Surrogate-model predictions

ML-predicted r2SCAN+rVV10 predicts that P21/m Pt6Si5(001) on P63/mmc Mg(10-10) has a work of separation of 2.66 J/m².